Estimates, from a fitted model

# ML-estimated fundamental band gap [electronvolts]; ML-estimated electronic dielectric constant; ML-estimated formation enthalpy [eV/atom]; ML-estimated mean atomic volume [Å³]
Ba₀.₀₂SrCd₀.₉₈SiS₄: 3.61 4.87 -1.34 23.7
GaTlAs₂S₆: 2.22 6.3 -0.37 24.3
Sr2Ni0.25Zn0.75TeO6: 4.03 3.71 -2.31 12.57
Ca₃TaAs₃O: 1.32 8.1 -1.53 24.2
AuSr0.8Cd1.2InSe4: 1.49 7.1 -0.84 26.8
TlSrCO₃F: 4.40 3.15 -2.27 16.04
Ba₃TaO₄ (barium tantalum oxide): 1.17 5.3 -2.72 18.42
Ba0.3Mg0.7B2S4 [Cc]: 3.44 4.56 -0.94 19.78
K₂RbIn₃S₆ (potassium rubidium indium sulfide): 3.07 4.18 -1.14 28.2
GaN₀.₉₆As₀.₀₄: 2.85 5.3 -0.69 11.78
Cs6Rb4Bi3Cl19: 3.42 2.95 -1.81 36.1
Na0.92K0.08S [P-62m]: 2.24 3.41 -1.04 23.4
orthorhombic CsInSiSe₄ [P2₁2₁2₁]: 2.69 4.87 -0.92 31.9
Sc(AgS)₃: 1.48 8.0 -0.83 19.63
CdF₁.₈Te₀.₂: 4.15 2.87 -2.21 15.15
PBi(SeO₄)₂: 3.85 3.95 -1.45 13.90
CsPbI₁.₈Br₁.₂: 2.08 4.68 -1.21 42.9
CoP₀.₃As₂.₇: 0.37 23.6 -0.27 16.77
SmZn₃P₄O₁₂: 5.56 2.93 -2.53 12.88
YOBr (yttrium oxide bromide): 5.78 3.88 -3.31 20.2
Ga₁.₈₉Cu₀.₁₁S₂.₉ (gallium copper sulfide): 2.61 5.5 -0.96 21.3
Er2Sn2S7: 1.76 7.4 -1.34 21.9
Ag₁.₁₃Cu₁.₈₇PS₄: 2.44 6.9 -0.35 18.82
Ti0.6Si0.4O2: 3.63 4.14 -3.22 11.56
trigonal Ga₂TeS₂ [P-3m1]: 2.47 5.9 -0.80 25.6
trigonal Cd(HSe)₂ [P-3m1]: 2.76 4.82 -0.29 20.3
Ni0.59Cu0.41Fe2O4: 1.76 5.7 -1.55 10.40
Li₁.₈₈K₀.₁₂ZnBr₄ (lithium potassium zinc bromide): 5.41 2.97 -1.57 26.4
tetragonal Y₂PO₂ [I4/mmm]: 0.99 6.5 -3.11 16.92
SbHoSe2O: 0.87 15.2 -1.74 22.0
Rb2SrZn4SnS8: 2.91 4.44 -1.22 24.8
RbVS2O7: 2.43 2.79 -1.91 14.60